At the ML-r²SCAN level, the Pt3Ru/a-HfO2 interface (remark: a learned potential made the glass) shows a work of adhesion Wad for rigid separation of 1.64 J/m^2.